Surrogate-model predictions

{"formula": "antiferrodistortive strontium titanate", "case": "Cu-Mn pair (Cuᵢ–Mn_Sr)", "xc": "estimated HSE06", "remark": "shallow levels aren't counted", "(2+/3+) triple donor level above the valence band [eV]": 0.96}
{"formula": "4H-silicon carbide", "sg": "P6₃mc, No. 186", "case": "vacancy-P pair (V_C–P_C)", "xc": "ML-HSE06", "remark": "shallow levels aren't counted", "(-/0) acceptor level above the valence band [eV]": 2.23}
{"formula": "rutile tin dioxide", "sg": "P4₂/mnm, No. 136", "case": "La-La pair (La_Sn–La_Sn)", "xc": "surrogate HSE06", "remark": "shallow levels aren't counted", "(2-/-) double acceptor level above the valence band [eV]": 1.48}
{"formula": "alpha-Al2O3", "sg": "R-3c", "case": "La on Al's site next to interstitial F", "xc": "estimated HSE06", "remark": "shallow levels aren't counted", "(0/+) donor level above the valence band [eV]": 1.14}
{"formula": "HfZrO4", "sg": "Pc", "case": "C on O's site next to Ca on Hf's site, an ordered alloy", "xc": "surrogate HSE06", "remark": "shallow levels aren't counted", "(-/0) acceptor level above the valence band [eV]": 3.51}
{"formula": "2H-tungsten diselenide", "case": "Mn-F pair (Mnᵢ–Fᵢ)", "xc": "ML-estimated HSE06", "remark": "shallow levels aren't counted", "(+/2+) double donor level above the valence band [eV]": 0.49}
{"formula": "hexagonal boron nitride", "case": "Ga-Be pair (Ga_N–Be_B)", "xc": "ML-predicted HSE06", "remark": "shallow levels aren't counted", "(-/0) acceptor level above the valence band [eV]": 3.63}
{"formula": "anatase TiO2", "sg": "I41/amd", "case": "Mg on Ti's site next to interstitial vanadium (V, which isn't a vacancy)", "xc": "estimated HSE06", "remark": "shallow levels aren't counted", "(0/+) donor level above the valence band [eV]": 2.89}